SrCa₁₄Ti₇Si₈O₄₅ (Cm, #8) / ML-r2SCAN meta-GGA / bulk modulus B_0: 147 GPa